Surrogate-model predictions (not first-principles results):

Ge5 Ni3 Sc2 (space group No. 36) by ML-DFT (r2SCAN) → Drude plasma energy ħΩ_p 2.96 eV
Ge5 Nb1 (space group No. 14) by ML-DFT (r2SCAN) → Drude plasma energy ħΩ_p 3.33 eV
Al3 Ge1 Ti3 (space group No. 176) by ML-DFT (r2SCAN) → Drude plasma energy ħΩ_p 2.35 eV
Ca1 In2 Ni4 (space group No. 140) by ML-DFT (r2SCAN) → Drude plasma energy ħΩ_p 3.65 eV
Ti3PdZn2 (space group P4/mmm) by ML-r2SCAN, from the Fermi surface → mean intraband plasma frequency 3.43 eV
Cr1 Fe2 Pd3 W1 (space group No. 160) by ML-DFT (r2SCAN) → Drude plasma energy ħΩ_p 3.56 eV
Ba1 Ir2 Zn6 (space group No. 123) by ML-DFT (r2SCAN) → Drude plasma energy ħΩ_p 4.61 eV
C1 La2 Pt1 Ru1 (space group No. 123) by ML-DFT (r2SCAN) → Drude plasma energy ħΩ_p 4.68 eV
Al2 Nb1 Pt8 (space group No. 119) by ML-DFT (r2SCAN) → Drude plasma energy ħΩ_p 3.07 eV
Co14 Cr1 Ga22 Rh2 (space group No. 123) by ML-DFT (r2SCAN) → Drude plasma energy ħΩ_p 3.33 eV
Cu3 Mo1 Nb4 (space group No. 47) by ML-DFT (r2SCAN) → Drude plasma energy ħΩ_p 4.81 eV
ordered ZrGaTe$_{2.25}$Se$_{0.75}$ (space group No. 139) by ML-r2SCAN+rVV10 → Drude plasma energy ħΩ_p 2.49 eV
Ga3 Hf1 (space group No. 139) by ML-DFT (r2SCAN) → Drude plasma energy ħΩ_p 5.44 eV
Ba3LaAu4 (space group Pm) by ML-DFT (r2SCAN) → Drude plasma energy ħΩ_p 2.74 eV
Bi1 Ce2 N1 (space group No. 229) by ML-DFT (r2SCAN) → Drude plasma energy ħΩ_p 1.43 eV
Ni1 O6 P1 Pd1 (space group No. 102) by ML-r2SCAN+U → Drude plasma energy ħΩ_p 0.73 eV
Cu1 Se4 Ti1 Zr1 (space group No. 227) by ML-DFT (r2SCAN) → Drude plasma energy ħΩ_p 1.83 eV
Cr1 Ga1 Ir2 (space group No. 139) by ML-DFT (r2SCAN) → Drude plasma energy ħΩ_p 2.86 eV
Ag1 Ga2 Mg1 (space group No. 166) by ML-DFT (r2SCAN) → Drude plasma energy ħΩ_p 7.08 eV
Ge4 Pd1 Sr3 (space group No. 11) by ML-r2SCAN, from the Fermi surface → mean intraband plasma frequency 2.83 eV
Mg2 Sn1 Zr1 (space group No. 225) by ML-DFT (r2SCAN) → unscreened plasma frequency ω$_p$ from the r²SCAN functional 4.44 eV
Ag2 Ba8 P1 (space group No. 12) by ML-r2SCAN+rVV10 → Drude plasma energy ħΩ_p 1.29 eV
Cr2 Ta1 (space group No. 65) by ML-DFT (r2SCAN) → Drude plasma energy ħΩ_p 5.12 eV
Co2 Pt3 Se4 Te6 (space group No. 1) by ML-DFT (r2SCAN) → Drude plasma energy ħΩ_p 1.88 eV
Ca2Ag3Sn4 (space group Fmmm) by ML-DFT (r2SCAN) → Drude plasma energy ħΩ_p 4.35 eV
Y2Rh2Pd (space group P4/mbm) by ML-DFT (r2SCAN) → Drude plasma energy ħΩ_p 3.15 eV
Cu4 S4 Sb1 Si3 (space group No. 62) by ML-r2SCAN+rVV10 → Drude plasma energy ħΩ_p 2.06 eV
Ga6 Nb1 Zr1 (space group No. 123) by ML-DFT (r2SCAN) → Drude plasma energy ħΩ_p 3.32 eV
Ag1 La2 Pd4 Si3 (space group No. 115) by ML-DFT (r2SCAN) → Drude plasma energy ħΩ_p 4.08 eV
N36 Na11 Zr24 (space group No. 8) by ML-DFT (r2SCAN) → Drude plasma energy ħΩ_p 1.11 eV
C1 Ge2 Ru2 Sr1 (space group No. 123) by ML-DFT (r2SCAN) → Drude plasma energy ħΩ_p 3.84 eV
Al2 As2 Au4 Co1 Pd4 Y1 (space group No. 166) by ML-DFT (r2SCAN) → Drude plasma energy ħΩ_p 3.69 eV